Q: What does ML-r2SCAN give for copper iridium oxide (Cu3IrO5) (P2/m, #10)?
A: The shear modulus is 46.2 GPa.

Task: estimate the ML-r2SCAN result for rubidium lead titanium oxide (Rb2Pb2Ti2O7) (P1, #1).
Answer: bulk modulus 31.1 GPa

Task: estimate the ML-r2SCAN+rVV10 result for Co2N (dicobalt nitride) (R-3m, #166) (remark: without LO-TO splitting).
Answer: highest zone-center phonon 605 cm⁻¹

Task: estimate the ML-r2SCAN+rVV10 result for SiAgTeS (P-1, #2).
Answer: formation energy -0.26 eV per atom